About these data: all values are estimated by a machine-learned model of the named method and are neither calculated nor measured. Some random noise has been added.

ML-estimated HSE predicts the binding energy (positive if they attract) (between neutral defects) for Te on Si's site next to interstitial O in diamond cubic Si (Fd-3m) to be 0.9 eV.
Modelling a substitutional Ba atom neighboring an interstitial B atom in α-germanium with ML-estimated HSE, one finds that the complex binding energy (neutral defects, isolated defects minus complex) is 2.5 eV.
The ML-estimated HSE number for the pair binding energy (neutral defects, positive if bound) of a Se_Ge-Zrᵢ pair in diamond-cubic Ge (#227) is about 1.47 eV.
With exchange and correlation described by ML-estimated HSE, the E_bind (> 0 is attractive) for neutral defects for interstitial O next to interstitial Sc in diamond cubic Si (Fd-3m) is about 1.32 eV.
We report the ML-estimated HSE binding energy of the added interstitial for the Co_i defect attached to the Mg4V complex in diamond cubic silicon (remark: all defects neutral) as 2.4 eV.
The ML-estimated HSE value of the binding energy (positive if they attract) (between neutral defects) for the carbon-lithium pair (C(i)–Li(Si)) in zinc-blende Si0.5Ge0.5 (F-43m, ordered arrangement of the alloy atoms) is 2.1 eV.
For the P3BV complex in diamond-cubic Ge (Fd-3m), the ML-estimated HSE total association energy (energy released when the vacancy and all dopants come together, all species neutral) is about 4.8 eV.
The ML-estimated HSE result for the binding energy (positive if they attract) (between neutral defects) of Ru on Si's site next to S on Si's site in diamond cubic Si (Fd-3m) is 1.7 eV.
Within ML-estimated HSE, the binding energy E_b (neutral pair from neutral constituents, energy cost of separating the pair) for a pair made of a cobalt interstitial and a substitutional lanthanum dopant in diamond cubic elemental silicon comes to 2.6 eV.
The Eb for neutral pair from neutral constituents (positive if bound) for a pair made of a Mn interstitial and a substitutional C impurity in germanium, according to ML-estimated HSE, is about 1.8 eV.
Using ML-estimated HSE, we find that the pair binding energy (neutral pair from neutral constituents, positive = bound) for an Oᵢ-Ag_Si pair in Si is about 0.3 eV.
Note that the ML-estimated HSE association energy for neutral defects (energy released on pairing) for Ru_Si–Li_i in zinc-blende Si0.5Ge0.5 (atomically ordered alloy) is 1.15 eV.
In this work, the attachment energy (one extra neutral interstitial joining a neutral cluster, positive if bound) for the Ti interstitial added to a monovacancy with four In substituted in its first shell in silicon-I at the ML-estimated HSE level is 0.56 eV.
The ML-estimated HSE result for the incremental interstitial binding energy of a monovacancy with one Zn substituted in its first shell in diamond cubic Si (Fd-3m) with interstitial Pd attached (remark: all defects neutral) is 3.7 eV.
As for a beryllium–copper defect pair (BeGe–CuSi) in zinc-blende Si0.5Ge0.5 (atomically ordered alloy), the binding energy (positive if they attract) (between neutral defects) with ML-estimated HSE comes out at about 0.7 eV.
When Pt on Si's site next to vanadium on Si's site in diamond cubic Si (Fd-3m) is treated with ML-estimated HSE, the binding energy for neutral pair from neutral constituents (positive = bound) is about 2.0 eV.
With ML-estimated HSE, the trapping energy (energy released when the neutral cluster binds one more neutral interstitial) for the Pt interstitial trapped by a single Sn2V defect in diamond-cubic Ge is about 3.4 eV.
